In place of calculations or measurements, all entries below give a machine-learned model's estimate of what the named method would yield. Some random noise has been added.

At the ML-estimated r2SCAN level, the relaxed separation energy per unit area for Pd(111) in contact with sinoite-type Si2N2O(110) across an interface containing 7.9e14 atoms/cm² of Cr (remark: not checked against measurements) is 2.2 J/m².
The ML-estimated r2SCAN+rVV10 result for the relaxed work of separation of the interface between Pd(111) and rutile-type OsO2(110) containing O at 2/3 monolayer coverage (remark: this method has passed no lab check, and failed one on pairs that react) is about 2.30 J/m².
The short answer is that the ML-estimated r2SCAN+rVV10 relaxed work of separation (cost per unit area of detaching the film, with the impurity on the more favourable face) for the Ag(001)/α-cristobalite-type SiO2(111) interface with H at 9.5 atoms per nm² (remark: this method failed a lab check: a work of adhesion's change between two substrates) is 0.73 J/m².
Next is the Zn(0001)-on-molybdenum disilicide-type MoSi2(110) interface carrying 1.4e15 atoms/cm² of H (remark: this method has passed no lab check, and failed one on pairs that react), where ML-estimated r2SCAN+rVV10 puts the work of adhesion (energy per area to part the interface into relaxed surfaces, leaving the impurity where the energy is lower) at 1.1 J/m2.
Our ML-estimated r2SCAN+rVV10 estimate of the work of separation for a film of K(110) on LaAlO3(11-20) (rhombohedral perovskite structure) with Mg at a coverage of 1 ML at the interface (remark: this method failed a lab check: a work of adhesion's change between two substrates) is 0.7 J/m2.
If ML-estimated r2SCAN is used for the Ti(0001)-on-Al-ended Ti2AlC(0001) (211 MAX structure) interface carrying 3.5e14 H atoms per square centimetre (remark: not checked against measurements), the resulting relaxed film-substrate work of separation is 3.5 J/m2.
For Ta(110) on N-ended Ta2N(-12-11) (ε-Fe2N structure) with an amount of N equivalent to 1/4 ML trapped beneath the film (remark: this method has passed no lab check, and failed one on pairs that react), the separation energy per unit area (after relaxation, impurity kept on the side that minimizes the energy) expected from ML-estimated r2SCAN+rVV10 is 4.25 J/m2.
For Sn-ended 211 MAX-type Zr2SnC(0001) coated with Na(110), with Al impurities at 1.2e15 cm⁻² at the boundary (remark: this method has passed no lab check, and failed one on pairs that react), we find the ML-estimated r2SCAN+rVV10 work of separation (relaxed, with the impurity staying on whichever surface gives the lower energy) to be 1.0 J/m².
Turning to NiAl(110) in contact with FeB-type TiB(101) across an interface containing C at a coverage of 0.83 ML (remark: not checked against measurements), the ML-estimated r2SCAN relaxed work of separation (impurity left on the energetically preferred surface) amounts to 2.07 J/m2.
If you need the relaxed work of separation (cost per unit area of detaching the film, with the impurity on the more favourable face) for a layer of Y(0001) on a substrate of Ta2C(01-11) (anti-CdI2 structure) with 1.0e15 Cl atoms per square centimetre sandwiched between them (remark: this method has passed no lab check, and failed one on pairs that react), ML-estimated r2SCAN+rVV10 gives about 1.1 J/m².
For TiSi2(010) (C49 structure) coated with Au(111), with an amount of Ti equivalent to 2/3 ML at the boundary (remark: not checked against measurements), we find the ML-estimated r2SCAN separation energy per unit area (after relaxation, impurity kept on the side that minimizes the energy) to be 3.0 J/m².
The predicted relaxed work of separation for a layer of Ag(111) on a substrate of ζ-Fe2N-type W2C(111) with a sheet density of 8.2e14 S atoms per cm² sandwiched between them (remark: this method has passed no lab check, and failed one on pairs that react), using ML-estimated r2SCAN+rVV10, is 1.2 J/m².
[ML-estimated r2SCAN+rVV10] The relaxed work of separation (cost per unit area of detaching the film, with the impurity on the more favourable face) for the Zn(0001)-on-Ti-ended Ti2AlC(0001) (211 MAX structure) interface carrying 8.9 H atoms per square nanometre (remark: this method has passed no lab check, and failed one on pairs that react) is about 1.5 J/m².
The ML-estimated r2SCAN functional places the film-substrate work of separation (including relaxation, with the impurity remaining on the surface where it is more stable) for the In(101)/C-ended W2C(110) (ζ-Fe2N structure) stack with a sheet density of 3.8e14 Cl atoms per cm² between the layers (remark: not checked against measurements) at about 0.6 J/m².
For reference, the ML-estimated r2SCAN+rVV10 work of adhesion (energy per area to part the interface into relaxed surfaces, leaving the impurity where the energy is lower) for an overlayer of Na(110) on fluorite-type SrF2(111) with 9.7 atoms of P per square nanometre at the buried interface (remark: this method failed a lab check: a work of adhesion's change between two substrates) is about 0.35 J/m2.
ML-estimated r2SCAN relaxed separation work (lower of the values for leaving the impurity on the film or on the substrate) for the In(101)/Ta-ended tungsten carbide-type TaN(0001) junction incorporating 7.5 atoms/nm² of Cl (remark: not checked against measurements): 0.0 J/m².
The short answer is that the ML-estimated r2SCAN relaxed work of separation (impurity left on the energetically preferred surface) for an interface holding a sheet density of 6.6e14 Cl atoms per cm² between Pd(111) and rutile-type OsO2(110) (remark: not checked against measurements) is 0.9 J/m².
The ML-estimated r2SCAN data give the relaxed work of separation (cost per unit area of detaching the film, with the impurity on the more favourable face) for Ag(111) deposited over 4.4e14 Ti atoms per square centimetre on rutile-type TiO2(110) (remark: not checked against measurements) as 1.2 J/m².
